Crystal, Symmetry, System, Theory, Change of the net moment by a vacancy [μB]
cubic Na3Pt4Ge4, I-43m, neutral Pt vacancy defect (VPt), ML-DFT (r2SCAN), 0.000